Surrogate-model predictions for real and hypothetical materials

an ML model of a dielectric-dependent hybrid + SOC predicts that the interface of β-Al1.25In0.5Ga0.25O3 with β-(AlxIn1−x)2O3 (x = 0.75), (−201) orientation, at the in-plane lattice constant of β-Al1.25In0.5Ga0.25O3 (remark: this method failed a lab check) has an electron barrier from the first layer into the second of 0.4 eV.
an ML model of a dielectric-dependent hybrid + SOC predicts that the interface of LaxBi1−xAlO3 (x = 0.5) with SrxPb1−xTiO3 (x = 0.5), (001) orientation, at the in-plane lattice constant of LaAlO3 (remark: this method failed a lab check) has an electron barrier from the first layer into the second of -0.9 eV.
an ML model of a dielectric-dependent hybrid + SOC predicts that Sr0.5Ca0.5SnO3/CaHf0.5Sn0.5O3 on LSAT(001) (remark: this method failed a lab check) has an electron barrier from the first layer into the second of 2.0 eV.
an ML model of a dielectric-dependent hybrid + SOC predicts that the interface of K0.5Na0.5Ta0.5Sb0.5O3 with CaHfO3, (001) orientation, at the in-plane lattice constant of NdScO3 (remark: this method failed a lab check) has an electron barrier from the first layer into the second of 1.9 eV.
an ML model of a dielectric-dependent hybrid + SOC predicts that the interface of LaAlxY1−xO3 (x = 0.75) with LaGaxSc1−xO3 (x = 0.5), (001) orientation, at the in-plane lattice constant of KTaO3 (remark: this method failed a lab check) has an electron barrier from the first layer into the second of 0.4 eV.
an ML model of a dielectric-dependent hybrid + SOC predicts that Ba0.5Pb0.5Hf0.75Sn0.25O3/Sr0.5Ca0.5Zr0.5Hf0.5O3 on Ba0.5Pb0.5Hf0.75Sn0.25O3(001) (remark: this method failed a lab check) has an electron barrier from the first layer into the second of 0.9 eV.
an ML model of a dielectric-dependent hybrid + SOC predicts that the interface of SrZrO3 with KNbO3, (001) orientation, at the in-plane lattice constant of NdScO3 (remark: this method failed a lab check) has an electron barrier from the first layer into the second of -2.5 eV.
an ML model of a dielectric-dependent hybrid + SOC gives the interface of PbSnxTi1−xO3 (x = 0.5) with KNbxSb1−xO3 (x = 0.75), (001) orientation, at the in-plane lattice constant of PbTiO3 (remark: this method failed a lab check) an electron barrier from the first layer into the second of -1.0 eV.
an ML model of a dielectric-dependent hybrid + SOC predicts that the interface of KxNa1−xTaO3 (x = 0.5) with CaSnO3, (001) orientation, at the in-plane lattice constant of K0.5Ag0.5Ta0.75Sb0.25O3 (remark: this method failed a lab check) has an electron barrier from the first layer into the second of 0.4 eV.
an ML model of a dielectric-dependent hybrid + SOC predicts that the interface of β-(InxGa1−x)2O3 (x = 0.25) with β-AlxIn1−xGaO3 (x = 0.75), (010) orientation, at the in-plane lattice constant of β-Ga2O3 (remark: this method failed a lab check) has an electron barrier from the first layer into the second of 1.0 eV.
an ML model of a dielectric-dependent hybrid + SOC gives the interface of KTaxNb1−xO3 (x = 0.5) with CaxPb1−xSnO3 (x = 0.5), (001) orientation, at the in-plane lattice constant of KTa0.5Nb0.5O3 (remark: this method failed a lab check) an electron barrier from the first layer into the second of 0.8 eV.
an ML model of a dielectric-dependent hybrid + SOC gives β-Al0.5In0.5GaO3/β-Al0.75Ga1.25O3 on β-Al1.5In0.25Ga0.25O3(010) (remark: this method failed a lab check) an electron barrier from the first layer into the second of 1.0 eV.
an ML model of a dielectric-dependent hybrid + SOC predicts that the interface of KNbxSb1−xO3 (x = 0.75) with SrSnO3, (001) orientation, at the in-plane lattice constant of KTaO3 (remark: this method failed a lab check) has an electron barrier from the first layer into the second of 0.9 eV.
an ML model of a dielectric-dependent hybrid + SOC gives β-Al0.5In0.25Ga1.25O3/β-Al1.5In0.25Ga0.25O3 on β-AlGaO3(010) (remark: this method failed a lab check) an electron barrier from the first layer into the second of 0.8 eV.
an ML model of a dielectric-dependent hybrid + SOC predicts that the interface of KNbxSb1−xO3 (x = 0.75) with NaSbO3, (001) orientation, at the in-plane lattice constant of PrScO3 (remark: this method failed a lab check) has an electron barrier from the first layer into the second of -0.8 eV.
an ML model of a dielectric-dependent hybrid + SOC gives the interface of KNbO3 with NaxAg1−xTaO3 (x = 0.5), (001) orientation, at the in-plane lattice constant of PbHfO3 (remark: this method failed a lab check) an electron barrier from the first layer into the second of 0.8 eV.
an ML model of a dielectric-dependent hybrid + SOC predicts that the interface of AgTaxNb1−xO3 (x = 0.75) with BaxCa1−xTiO3 (x = 0.5), (001) orientation, at the in-plane lattice constant of SrTiO3 (remark: this method failed a lab check) has an electron barrier from the first layer into the second of 0.1 eV.
an ML model of a dielectric-dependent hybrid + SOC gives the interface of NaSbO3 with PbHfO3, (001) orientation, at the in-plane lattice constant of AgNbO3 (remark: this method failed a lab check) an electron barrier from the first layer into the second of 1.6 eV.
an ML model of a dielectric-dependent hybrid + SOC gives the interface of β-(AlxGa1−x)2O3 (x = 0.375) with β-(AlxGa1−x)2O3 (x = 0.75), (010) orientation, at the in-plane lattice constant of β-Ga2O3 (remark: this method failed a lab check) an electron barrier from the first layer into the second of 0.7 eV.
an ML model of a dielectric-dependent hybrid + SOC predicts that LaScO3/Ba0.5Pb0.5HfO3 on LaSc0.5In0.5O3(001) (remark: this method failed a lab check) has an electron barrier from the first layer into the second of -1.5 eV.
an ML model of a dielectric-dependent hybrid + SOC predicts that the interface of CaSnO3 with CaxPb1−xZrO3 (x = 0.5), (001) orientation, at the in-plane lattice constant of BiIn0.75Lu0.25O3 (remark: this method failed a lab check) has an electron barrier from the first layer into the second of 1.5 eV.
an ML model of a dielectric-dependent hybrid + SOC gives the interface of NaTaxNb1−xO3 (x = 0.75) with Ba0.5Sr0.5Sn0.75Ge0.25O3, (001) orientation, at the in-plane lattice constant of NaTa0.25Sb0.75O3 (remark: this method failed a lab check) an electron barrier from the first layer into the second of -0.5 eV.
an ML model of a dielectric-dependent hybrid + SOC predicts that the interface of SrSnO3 with KTaxNb1−xO3 (x = 0.25), (001) orientation, at the in-plane lattice constant of NdGaO3 (remark: this method failed a lab check) has an electron barrier from the first layer into the second of -1.2 eV.
an ML model of a dielectric-dependent hybrid + SOC predicts that La0.5Bi0.5Al0.25Sc0.75O3/KNb0.5Sb0.5O3 on PrScO3(001) (remark: this method failed a lab check) has an electron barrier from the first layer into the second of -0.5 eV.